Estimates only: a machine-learned model predicted what each named method would give, and no value below is a calculation or measurement. Some random noise has been added.

Applied to a Be–W defect pair (Be_Ge–W_i) in zinc-blende SiGe (F-43m, alloy in an ordered configuration), ML-estimated HSE gives the pairing energy (neutral pair from neutral constituents, > 0 is attractive) as 1.9 eV.
Here the interface segregation energy (referenced to the dopant inside the semiconductor, negative if the best interface site attracts it) for a single carbon interstitial at the amorphous Y₂O₃/SiGe(100) interface (remark: an idealized interface; a learned potential made the glass) is given by ML-estimated r²SCAN as about -2.3 eV.
Note on an interstitial Cl atom paired with substitutional Pd on the Al site in AlAs: binding energy (positive if they attract) (between neutral defects) with ML-estimated HSE is about 0.9 eV.
For a system consisting of the complex formed by a chlorine interstitial and a copper interstitial in zinc blende silicon carbide, the ML-estimated HSE complex binding energy for neutral defects (positive means attraction) is 1.6 eV.
Evaluating the pair binding energy (energy of the isolated neutral defects minus that of the neutral pair) for antimony substituting for S in the first coordination shell of the vanadium adatom in ML MoS₂ with ML-estimated HSE gives 0.9 eV.
The ML-estimated r2SCAN+rVV10 result for the relaxed work of separation (cost per unit area of detaching the film, with the impurity on the more favourable face) of the Re(0001)/VB(111) stack with a sheet density of 1.0e15 sulfur atoms per cm² between the layers (remark: this method has passed no lab check, and failed one on pairs that react) is about 1.52 J/m^2.
For Pb(111) on YF₃(111) with 8.4 carbon atoms per square nanometre between them (remark: not checked against measurements), the ML-estimated r²SCAN work of separation after relaxation is about 0.0 J/m^2.
If ML-estimated r²SCAN is used for substitutional boron on the Si site at the interface that SiGe(100) forms with amorphous La₀.₆Sc₀.₄O₁.₅ (remark: an idealized interface; a learned potential made the glass), the resulting best-site segregation energy (interface minus semiconductor interior) is 0.06 eV.
For the interface segregation energy (lowest-energy interface site minus semiconductor bulk site) of the boron interstitial at the buried interface of amorphous Ga₀.₇La₀.₃O₁.₅-covered Si(100) (remark: an idealized interface; a learned potential made the glass), ML-estimated r²SCAN yields -2.9 eV.
Going by ML-estimated HSE, the binding energy (neutral pair from neutral constituents, isolated defects minus complex) for a Co_i-Sn_Ga pair in gallium nitride (GaN) should be 0.82 eV.
In this work, the defect-defect binding energy for fluorine occupying one Se site as a nearest neighbour of one bismuth atom in place of a host Se atom in ML MoSe₂ (remark: all defects neutral) at the ML-estimated HSE level is 1.2 eV.
When the Ag–Mg complex (Ag_Ge–Mg_Ge) in zinc-blende SiGe (ordered alloy) is treated with ML-estimated HSE, the pairing energy for neutral pair from neutral constituents (positive = bound) is 0.3 eV.
Estimated pairing energy (positive = bound) for neutral pair from neutral constituents for the (F_{Te}–O_{i}) defect complex in ZnTe (ML-estimated HSE): about 2.5 eV.
Method: ML-estimated r²SCAN; property: interfacial dopant segregation energy; structure: zinc at a site normally held by Si at the interface that Si(100) forms with NiGe (remark: an idealized interface); value: about -1.5 eV.
